Machine-learning estimates, not calculations

hexagonal WC (10-10)/cubic Ti2C (100) stack | surrogate r2SCAN+rVV10 | work per unit area to separate the interface into two free surfaces: 4.28 J m⁻²
fcc Co (110)/orthorhombic Mo2C (101) stack | surrogate r2SCAN+rVV10 | work per unit area to separate the interface into two free surfaces: 4.76 J m⁻²
rutile RuO2 (110)/cubic CaTe (100) stack | surrogate r2SCAN+rVV10 (remark: this method failed a lab check: work of separation) | work per unit area to separate the interface into two free surfaces: 1.11 J m⁻²
orthorhombic CoGe2 (111)/monoclinic Gd3BiO3 (100) stack | surrogate r2SCAN+rVV10 (remark: this method failed a lab check: work of separation) | work per unit area to separate the interface into two free surfaces: 1.23 J m⁻²
P63/mmc Nb4AlC3(0001) on Fm-3m SrF2(111) | surrogate r2SCAN+rVV10 (remark: this method failed a lab check: work of separation) | work per unit area to separate the interface into two free surfaces: 0.53 J m⁻²
orthorhombic Ca3SiO (110)/rhombohedral KLuS2 (0001) stack | surrogate r2SCAN+rVV10 | work per unit area to separate the interface into two free surfaces: 0.9 J m⁻²
C15 HfMo2 (100)/tetragonal Sr2ZnN2 (001) stack | surrogate r2SCAN+rVV10 (remark: this method failed a lab check: work of separation) | work per unit area to separate the interface into two free surfaces: 3.03 J m⁻²
rhombohedral Bi (01-15)/orthorhombic Hf3AlN (021) stack | surrogate r2SCAN+rVV10 | work per unit area to separate the interface into two free surfaces: 1.93 J m⁻²
Be (0001) coating on RuO2 (101) | surrogate r2SCAN+rVV10 (remark: this method has passed no lab check, and failed one on pairs that react) | reversible work per unit area to separate the interface into two free surfaces: 4.07 J m⁻²
Pnma ThSe2(101) on I4/mmm Sm2O2Te(101) | surrogate r2SCAN+rVV10 | work per unit area to separate the interface into two free surfaces: 0.55 J m⁻²
B2 HoRh (100)/hexagonal LiPd (0001) stack | surrogate r2SCAN+rVV10 | work per unit area to separate the interface into two free surfaces: 3.27 J m⁻²
NiAs-type RhTe (10-10)/hexagonal AuSn (10-11) stack | surrogate r2SCAN+rVV10 | work per unit area to separate the interface into two free surfaces: 1.19 J m⁻²